Compound & Symmetry & Theory & Total (electronic + ionic) dielectric constant \\
\hline
Mg$_3$YAs$_3$ & R-3, rhombohedral & ML-r2SCAN and r2SCAN+rVV10 & 17.1 \\
Ag(BF4)3 & R3c & ML-r2SCAN & 5.73 \\
La2MgS4 & I-42d & ML-r2SCANh & 24.0 \\
SrCoC$_2$O$_6$ & R-3, rhombohedral & ML-r2SCAN+U and HSE06 & 8.6 \\
HfP$_2$Se$_7$ & P2$_1$2$_1$2$_1$, orthorhombic & ML-r2SCAN & 8.7 \\
MgSb$_2$ & C2/c, monoclinic & ML-r2SCAN and r2SCAN+rVV10 & 15.4 \\
Na2MgNiF6 & P21/c & ML-r2SCAN+U and HSE06 & 6.16 \\
PdHg$_5$Ag$_{12}$Ge$_6$S$_{24}$ & P1, triclinic & ML-r2SCAN+rVV10 & 13.6 \\
Bi$_{12}$Sn$_4$Fe$_3$Ca$_2$O$_{32}$ & I-42d, tetragonal & ML-r2SCAN+U & 40.7 \\
GaZn$_3$CuS$_5$ & Cmc2$_1$, orthorhombic & ML-r2SCAN & 9.0 \\
CaKPSe$_4$ & P2$_1$/m, monoclinic & ML-r2SCAN and r2SCAN+rVV10 & 8.8 \\
NpTl$_2$GeSe$_4$ & P2/m, monoclinic & ML-r2SCAN & 48.8 \\